Surrogate-model predictions

cubic InP(100) covered by half-Heusler LiAlSi(100) / estimated r2SCAN+rVV10 / interfacial work of separation: 3.27 J/m²
orthorhombic Sr2Ta2O7(010) covered by cubic RbCl(110) / estimated r2SCAN+rVV10 / interfacial work of separation: 0.53 J/m²
cubic GaN(100) covered by orthorhombic Ta5B6(010) / estimated r2SCAN+rVV10 (remark: this method failed a lab check: work of separation) / interfacial work of separation: 5.38 J/m²